Rough figures, taken from calculations and perturbed at random

According to approximate r2SCAN, interstitial Ag [+1] in C (diamond-cubic) has a kinetic barrier to long-range diffusion (in all three dimensions) of 3.54 eV.

At the approximate HSE06 level, interstitially diffusing La [+3] in BN (F-43m) (zinc-blende) (remark: In r2SCAN a form with the displaced host atom further from the guest, or the host further rearranged, lies up to 1.0 eV below the lowest compact form) shows a diffusion barrier (in all three dimensions) of 4.44 eV.

At the approximate HSE06 level, the +3 state of the In interstitial in HfO2 (P21/c) (monoclinic) shows a migration enthalpy (within the (-1 0 2) plane) of 2.31 eV.

According to approximate HSE06, interstitial Sn atoms carrying total charge 0 in ZrSiO4 (I41/amd) (zircon-type) has a hopping barrier for long-range diffusion (along [0 0 1]) of 0.74 eV.